Formula, Space group, System, Functional, Remark, Result
Rh2Si on 4H-SiC(0001), -, -, ML-r²SCAN with HSE06 band edges, this method failed a lab check, barrier height ΦBn 1.46 eV
RbZn(CO3)F, P-6c2, -, ML-r2SCAN meta-GGA, -, electronic dielectric constant 2.48
barium silver arsenide Ba₃Ag₂As₄, C2/m, -, ML-r²SCAN+rVV10, -, plasma energy 1.23 eV
potassium americium tungsten oxide KAmW₄O₁₂, P4/mmm, (110) slab, ML-r2SCAN meta-GGA, -, ΔE_NH₃* (r2SCAN) -1.34 eV